ML-r2SCAN+rVV10 predicts that a (100)-oriented AsHoSe surface [Pnma] has an E_surf of 0.79 J/m2.

ML-DFT (PBEsol) predicts that a (120)-oriented ordered MgSi0.6Ge0.4N2 surface [Pna21] has an E_surf of 1.88 J/m2.

ML-r2SCAN+rVV10 gives a (211)-oriented NaO3W surface [Pm-3m] an E_surf of 1.58 J/m2.

ML-r2SCAN+rVV10 gives a (100)-oriented CuNa2NiO13Si5 surface [Pbcm] an E_surf of 0.88 J/m2.